## In7GaO12 in C2/c, Mg on In's site
ML-HSE06 hybrid DFT results
remark: further charges may be stable
E(0/-) - E_VBM: 0.67 eV

## CaBeIn2Fe2O8 in P-1, triclinic
ML-r2SCAN, quasi-harmonic to first order results
r2SCAN-calculated average linear thermal expansivity at T = 300 K: 6.5 10⁻⁶/K

## Cs5Na13(BO3)6 in P1
ML-DD-r2SCANH with spin-orbit coupling results
estimated E_gap: 6.87 eV

## CrNb14Zn in P4/mmm
ML-r2SCAN meta-GGA results
plasma frequency: 5.14 eV

## SrNi2O3 in Immm
ML-HSE06 hybrid DFT results
remark: without LO-TO splitting
ω_max(Γ): 634 cm⁻¹

## (100)-oriented Fe2VO5 surface in C2/c, monoclinic, from the bulk band edges
ML-r2SCAN+U results
ionisation energy: 5.62 eV

## NaMgSi3Se5 in P2_1, monoclinic
ML-r2SCAN meta-GGA results
shear modulus of elasticity: 14.0 GPa

## BiAgO2 in R-3m, neutral O vacancy, O-rich
ML-r2SCAN meta-GGA results
formation enthalpy: 2.56 eV